Surrogate-model predictions

[ML-HSE06] InGaZnO4 (P2/m), Be on In's site next to Fe on Ga's site, an ordered alloy: defect-pair binding energy for Be_In(+1) + Fe_Ga(0) → Be_In–Fe_Ga(+1) = 0.35 eV
[surrogate HSE06] alpha-Al2O3, complex of rhenium replacing an aluminum atom and an aluminum vacancy: pair binding energy at total charge 0 = 3.19 eV
[ML-predicted HSE06] polar orthorhombic HfO2, nearest-neighbor pair of W on the Hf site and a W atom occupying a Hf site: neutral-state association energy = 0.23 eV
[ML-HSE06] monoclinic ZrO2, Ta_Zr-Ta_Zr pair: binding energy for Ta_Zr(0) + Ta_Zr(0) + e⁻ → Ta_Zr–Ta_Zr(-1) = 0.18 eV
[ML-HSE06] β-Ga2O3, nearest-neighbor pair of N substituting for O and substitutional As on the O sublattice: binding energy (positive if they attract) (As_O(+3) + N_O(+1) → As_O–N_O(+4)) = 1.86 eV
[ML-predicted HSE06] germanium, Ga_Ge-W_Ge complex: binding energy (attraction positive) for Ga_Ge(-1) + W_Ge(+2) → Ga_Ge–W_Ge(+1) = 0.82 eV
[ML-HSE06] 4H-SiC, Ga_C-Ti_Si pair: energy released by the reaction Ga_C(0) + Ti_Si(0) → Ga_C–Ti_Si(0) = 0.62 eV
[ML-predicted HSE06] bixbyite Y2O3, one In atom in place of a host Y atom with O at an interstitial site as its nearest neighbour: binding energy for all-neutral constituents = 0.13 eV
[estimated HSE06] cubic Sc2O3 (Ia-3), single Ta atom replacing Sc next to the C interstitial: defect-pair binding energy for Ta_Sc(0) + C_i(-2) → Ta_Sc–C_i(-2) = 1.22 eV
[ML-estimated HSE06] zinc-blende ZnS, nearest-neighbor pair of interstitial Co and a F_S substitution: binding energy of the pair in charge state +3 = -0.68 eV
[ML-estimated HSE06] sinoite (Si2N2O), 1NN complex of an extra Si atom between lattice sites with La at a site normally held by Si: binding energy (positive if they attract) (La_Si(-1) + Si_i(+2) → La_Si–Si_i(+1)) = 2.64 eV
[ML-predicted HSE06] diamond cubic Si (Fd-3m), single Ag atom replacing Si in the first coordination shell of Sn occupying one Si site: charge-conserving binding energy for Ag_Si(-1) + Sn_Si(0) → Ag_Si–Sn_Si(-1) = 0.31 eV
[ML-HSE06] bulk 2H-WS2, 1NN complex of Be substituting for W with F at an interstitial site: Fermi-level-dependent binding energy at mid-gap = -0.03 eV
[ML-predicted HSE06] hafnon, HfSiO4, Ag on the Hf sublattice and C substituting for O side by side: defect-pair binding energy for Ag_Hf(-1) + C_O(+4) → Ag_Hf–C_O(+3) = 5.18 eV
[ML-estimated HSE06] alpha-quartz SiO2, Nb on Si's site next to interstitial H: binding energy (positive if they attract) (Fermi level at the conduction band's bottom) = -0.11 eV
[estimated HSE06] litharge-type SnO, Cl_O substitutional defect and the H_i defect on neighbouring sites: fixed-charge binding energy for Cl_O(+1) + H_i(+1) → Cl_O–H_i(+2) = -0.11 eV